Machine-learning estimates, not calculations

Q: What does surrogate HSE06 give for the lithium-tantalum pair (Liᵢ–Ta_Hf) in monoclinic HfO₂?
A: The binding energy (positive if they attract) (Ta_Hf(-1) + Li_i(0) → Ta_Hf–Li_i(-1)) is 0.42 eV.

Q: What does surrogate HSE06 give for the cobalt-indium pair (Coᵢ–In_Si) in 4H-CSi (space group P6₃mc, hexagonal)?
A: The binding energy (positive if they attract) (In_Si(-1) + Co_i(+1) → In_Si–Co_i(0)) is 0.71 eV.